Estimates from a network trained on simulations for real and hypothetical materials (not calculations).

Task: estimate the ML-DFT (r2SCAN) result for Mg2Zn3Al (P63/mmc).
Answer: plasma frequency 6.15 eV

Q: What does ML-DFT (r2SCAN) give for NiGa3Y10 (P63/mmc)?
A: The plasma frequency is 1.38 eV.